Rough figures, taken from calculations and perturbed at random

We ran approximate DFT-HSE06 on the F_{O}–V_{Hf} complex in monoclinic HfO2 (space group P21/c, no. 14) (remark: the host may rearrange around F_O–v_Hf(+2); a lower state of F_O–v_Hf(+2) may be missing; v_Hf(+1) can rearrange into a lower defect; the host may rearrange around v_Hf(+1); a lower state of v_Hf(+1) may be missing) and found that its binding energy (positive means attraction) for Fermi level at the host's own trapped hole's level is 0.18 eV.